Machine-learning estimates, not calculations

Task: estimate the ML-predicted HSE06 result for a defect pair of Zr-site Ga and vanadium at an interstitial site in monoclinic ZrO₂.
Answer: pairing energy (energy released on pairing) for neutral defects 4.22 eV

Q: What does ML-predicted r2SCAN give for the Ta interstitial in the +5 charge state in Sc2O3 (Ia-3) (bixbyite)?
A: The kinetic barrier to long-range diffusion is 2.31 eV.